{"formula": "monoclinic MgCeLi2Se4", "sg": "P2/m", "case": "temperature: 300", "xc": "ML-r2SCAN meta-GGA", "isotopically pure average lattice thermal conductivity at 300 K (r2SCAN, BTE) [W m⁻¹ K⁻¹]": 1.9}
{"formula": "In(SeTe3)F", "sg": "P-1", "case": "at 300 K", "xc": "ML-r²SCAN+U", "lattice thermal conductivity without isotope scattering [W m⁻¹ K⁻¹]": 1.2}
{"formula": "orthorhombic WMnO4", "sg": "Pnna", "case": "temperature: 300", "xc": "ML-r2SCAN meta-GGA", "isotopically pure average lattice thermal conductivity at 300 K (r2SCAN, BTE) [W m⁻¹ K⁻¹]": 4}
{"formula": "monoclinic HfPtO4", "sg": "P2/m", "xc": "ML-r2SCAN meta-GGA", "isotopically pure average lattice thermal conductivity at 300 K (r2SCAN, BTE) [W m⁻¹ K⁻¹]": 23}